Estimates, from a fitted model

For each compound: ML-estimated band gap [electron volts]; ML-estimated melting point [kelvins]; ML-estimated shear modulus G [GPa]; ML-estimated volume per atom [Å³]; ML-estimated bulk modulus [gigapascals]
KIn(GeSe3)2, 2.19, 910, 12, 28.1, 22.0
AlAs$_{0.2}$Sb$_{0.8}$, 1.58, 1400, 33, 27.6, 60
K2Cd0.45Hg2.55Ge2Se8 (space group C2), 2.08, 840, 11, 28.7, 21.1
Cs2AgBi0.06Sb0.94Br6, 2.14, 800, 9, 35.7, 22.9
CuInS$_{0.2}$Se$_{1.8}$, 0.98, 1200, 22, 23.9, 58
CuCSNCl$_{0.0005}$I$_{0.0095}$, 3.84, 770, 16, 17.07, 39.6
Mg$_2$Sn$_{0.82}$Si$_{0.18}$, 0.40, 1100, 35, 25.0, 44.3
Sr$_2$Sb$_7$HO$_{14}$, 2.95, 1000, 19, 16.69, 35.5
Zr$_3$SiO$_8$, 5.69, 2200, 70, 10.82, 221
YTlSe$_2$, 1.54, 1500, 24, 28.5, 42.0
V$_{1.8}$Ni$_3$P$_{0.2}$O$_8$, 2.37, 1600, 63, 10.70, 140
RbAgZrTe$_3$, 0.54, 1200, 14, 31.5, 26.6
YCdAg$_3$Te$_4$, 1.12, 1200, 14, 28.8, 40.2
Li6Nb2GeSe4O18, 3.87, 1000, 32, 12.52, 47.7
Ba3LiTa2O9, 4.34, 2100, 69, 13.87, 120
NaP$_2$, 1.86, 810, 15, 22.2, 27.1
Ce$_{0.95}$La$_{0.05}$CO$_3$F, 4.04, 1500, 47, 12.12, 104
Cs$_{0.1}$Cu$_{0.9}$BiSCl$_2$, 1.26, 800, 18, 23.1, 40.6
Li$_2$TiBeTeO$_7$, 3.56, 1300, 72, 10.01, 113
TlGe3As5O11, 3.40, 930, 21, 16.53, 35.4
SrScAgS3, 2.31, 1500, 34, 21.2, 64
Rb$_3$LuSe$_3$, 2.67, 1200, 9, 35.9, 21.3
La$_4$Te$_3$Se$_{0.96}$S$_{11.04}$ (space group R3c, rhombohedral), 1.82, 1200, 21, 25.3, 43.4
Lu$_{0.37}$Nd$_{0.63}$IO$_4$, 3.86, 1300, 34, 14.91, 80